PbRu0.72Ti0.28O3 has an ML-estimated high-frequency dielectric constant of 10 at room temperature.
The ML-estimated electronic permittivity of ZnLaLiKF7 at room temperature is 2.53.
The ML-estimated electronic dielectric constant of HoSeI [Pmmn, no. 59] is roughly 4.53.
HfMgS3 (RT): ML-estimated high-frequency dielectric constant = 7.0